Surrogate-model predictions

- CaTe (100) on SrF2 (110): estimated r²SCAN+rVV10 work of separation W_sep 0.45 J m⁻²